Surrogate-model predictions

{"formula": "zinc-blende BeTe(110) covered by 2H-AgAlO2(10-10)", "xc": "ML-r²SCAN+rVV10", "interfacial work of separation [J m⁻²]": 0.73}
{"formula": "hexagonal ZnO(10-10) covered by rhombohedral MgPdF6(01-12)", "xc": "ML-r²SCAN+rVV10", "interfacial work of separation [J m⁻²]": 0.85}